Estimates from a network trained on simulations for materials that may not exist:

We ran ML-HSE06 + spin-orbit coupling on the InxGa1−xSb (x = 0.1875)/InP heterojunction on a (001) InAs0.5625P0.4375 substrate (remark: this method failed a lab check) and found that its ΔE_c (second layer relative to the first layer) is -0.41 eV.
When the In0.375Al0.625As0.375P0.625/AlAs1−xPx (x = 0.5) heterojunction on a (001) GaP substrate is calculated with ML-HSE06 + spin-orbit coupling (remark: this method failed a lab check), the ΔE_c (second layer relative to the first layer) is -0.07 eV.
We ran ML-HSE06 + spin-orbit coupling on InAs/In0.0625Ga0.9375As0.3125Sb0.6875 on InP(001) (remark: this method failed a lab check) and found that its ΔE_c (second layer relative to the first layer) is 0.71 eV.
We ran ML-HSE06 + spin-orbit coupling on Zn0.25Cd0.75Te/CdSe0.125Te0.875 on CdTe(110) (remark: this method failed a lab check) and found that its ΔE_c (second layer relative to the first layer) is -0.18 eV.
When the ZnSe1−xTex (x = 0.0625)/MgS0.625Se0.1875Te0.1875 heterojunction on a (110) Ge substrate is calculated with ML-HSE06 + spin-orbit coupling (remark: this method failed a lab check), the ΔE_c (second layer relative to the first layer) is 0.47 eV.
When the AlxGa1−xN (x = 0.9375)/InxAl1−xN (x = 0.3125) heterojunction on a (0001) In0.25Ga0.75N substrate is calculated with ML-HSE06 + spin-orbit coupling (remark: this method failed a lab check), the ΔE_c (second layer relative to the first layer) is -1.15 eV.
When In0.1875Al0.8125Sb/InAs0.4375P0.375Sb0.1875 on InAs0.3125Sb0.6875(001) is calculated with ML-HSE06 + spin-orbit coupling (remark: this method failed a lab check), the ΔE_c (second layer relative to the first layer) is -1.32 eV.
We ran ML-HSE06 + spin-orbit coupling on In0.5Al0.5As/Zn0.625Cd0.375Se on Zn0.625Cd0.375Se(001) (remark: this method failed a lab check) and found that its ΔE_c (second layer relative to the first layer) is -0.30 eV.
We ran ML-HSE06 + spin-orbit coupling on the In0.3125Ga0.6875As0.75Sb0.25/InP heterojunction on a (110) In0.25Al0.75P substrate (remark: this method failed a lab check) and found that its ΔE_c (second layer relative to the first layer) is 0.02 eV.
When the AlAs1−xPx (x = 0.375)/AlxGa1−xAs (x = 0.8125) heterojunction on a (001) AlP0.625Sb0.375 substrate is calculated with ML-HSE06 + spin-orbit coupling (remark: this method failed a lab check), the ΔE_c (second layer relative to the first layer) is 0.29 eV.
We ran ML-HSE06 + spin-orbit coupling on the In0.25Ga0.75As0.1875P0.8125/Si heterojunction on a (001) GaAs substrate (remark: this method failed a lab check) and found that its ΔE_c (second layer relative to the first layer) is -0.80 eV.
When the MgSe1−xTex (x = 0.25)/InxAl1−xSb (x = 0.3125) heterojunction on a (001) InAs substrate is calculated with ML-HSE06 + spin-orbit coupling (remark: this method failed a lab check), the ΔE_c (second layer relative to the first layer) is 0.20 eV.
We ran ML-HSE06 + spin-orbit coupling on the In0.8125Ga0.1875As0.5625P0.4375/In0.5625Al0.4375As0.125P0.875 heterojunction on a (110) GaAs0.375Sb0.625 substrate (remark: this method failed a lab check) and found that its ΔE_c (second layer relative to the first layer) is 0.54 eV.
We ran ML-HSE06 + spin-orbit coupling on the AlxGa1−xSb (x = 0.3125)/InSb heterojunction on a (001) InAs substrate (remark: this method failed a lab check) and found that its ΔE_c (second layer relative to the first layer) is -0.43 eV.
When the In0.4375Al0.125Ga0.4375As/InAs1−xPx (x = 0.8125) heterojunction on a (001) GaAs0.258Sb0.742 substrate is calculated with ML-HSE06 + spin-orbit coupling (remark: this method failed a lab check), the ΔE_c (second layer relative to the first layer) is 0.12 eV.
We ran ML-HSE06 + spin-orbit coupling on InAs0.4375P0.5625/Hg0.125Zn0.5Cd0.375Se on InP(001) (remark: this method failed a lab check) and found that its ΔE_c (second layer relative to the first layer) is 0.03 eV.
When the InxGa1−xAs (x = 0.625)/InxGa1−xSb (x = 0.0625) heterojunction on a (110) GaSb substrate is calculated with ML-HSE06 + spin-orbit coupling (remark: this method failed a lab check), the ΔE_c (second layer relative to the first layer) is 0.98 eV.
When the InxGa1−xAs (x = 0.8125)/InxAl1−xAs (x = 0.3125) heterojunction on a (110) InP substrate is calculated with ML-HSE06 + spin-orbit coupling (remark: this method failed a lab check), the ΔE_c (second layer relative to the first layer) is 0.78 eV.
When the ZnO/MgxZn1−xO (x = 0.25) heterojunction on a (0001) AlN substrate is calculated with ML-HSE06 + spin-orbit coupling (remark: this method failed a lab check), the ΔE_c (second layer relative to the first layer) is 0.35 eV.
When the InxGa1−xAs (x = 0.4375)/In0.4375Al0.3125Ga0.25As heterojunction on a (001) In0.5Al0.5As substrate is calculated with ML-HSE06 + spin-orbit coupling (remark: this method failed a lab check), the ΔE_c (second layer relative to the first layer) is 0.31 eV.
When the InxAl1−xAs (x = 0.4375)/Si1−xGex (x = 0.65625) heterojunction on a (001) In0.5Al0.5As substrate is calculated with ML-HSE06 + spin-orbit coupling (remark: this method failed a lab check), the ΔE_c (second layer relative to the first layer) is -0.43 eV.
When the InxGa1−xAs (x = 0.125)/InxAl1−xAs (x = 0.8125) heterojunction on a (110) GaSb substrate is calculated with ML-HSE06 + spin-orbit coupling (remark: this method failed a lab check), the ΔE_c (second layer relative to the first layer) is 0.28 eV.
When Al0.625Ga0.375N/In0.1875Ga0.8125N on GaN(0001) is calculated with ML-HSE06 + spin-orbit coupling (remark: this method failed a lab check), the ΔE_c (second layer relative to the first layer) is -1.26 eV.
We ran ML-HSE06 + spin-orbit coupling on Zn0.1875Cd0.8125Se/In0.25Ga0.75As0.1875P0.8125 on GaAs(001) (remark: this method failed a lab check) and found that its ΔE_c (second layer relative to the first layer) is 0.72 eV.
When the Ge/Si1−xGex (x = 0.53125) heterojunction on a (110) Sn substrate is calculated with ML-HSE06 + spin-orbit coupling (remark: this method failed a lab check), the ΔE_c (second layer relative to the first layer) is 0.07 eV.
When GaAs0.4375P0.5625/Hg0.125Zn0.875S0.6875Se0.3125 on GaP(001) is calculated with ML-HSE06 + spin-orbit coupling (remark: this method failed a lab check), the ΔE_c (second layer relative to the first layer) is -0.33 eV.
When Ge0.875Sn0.125/Zn0.0625Cd0.625Mg0.3125S on Zn0.8125Cd0.1875Se(001) is calculated with ML-HSE06 + spin-orbit coupling (remark: this method failed a lab check), the ΔE_c (second layer relative to the first layer) is 0.04 eV.
When the InxAl1−xP (x = 0.5625)/In0.25Al0.75As0.1875P0.8125 heterojunction on a (110) Al0.5Ga0.5As substrate is calculated with ML-HSE06 + spin-orbit coupling (remark: this method failed a lab check), the ΔE_c (second layer relative to the first layer) is -0.07 eV.
We ran ML-HSE06 + spin-orbit coupling on In0.125Ga0.875As0.5625P0.4375/In0.6875Al0.25Ga0.0625As0.5P0.5 on MgSe0.25Te0.75(110) (remark: this method failed a lab check) and found that its ΔE_c (second layer relative to the first layer) is 0.28 eV.
When ZnS0.5Te0.5/Al0.375Ga0.625As0.5P0.5 on ZnSe(001) is calculated with ML-HSE06 + spin-orbit coupling (remark: this method failed a lab check), the ΔE_c (second layer relative to the first layer) is -0.18 eV.
When the GaSb/HgxZn1−xSe (x = 0.375) heterojunction on a (110) InP substrate is calculated with ML-HSE06 + spin-orbit coupling (remark: this method failed a lab check), the ΔE_c (second layer relative to the first layer) is -0.79 eV.
We ran ML-HSE06 + spin-orbit coupling on In0.25Ga0.75As/GaAs0.6875P0.3125 on InP(001) (remark: this method failed a lab check) and found that its ΔE_c (second layer relative to the first layer) is 0.32 eV.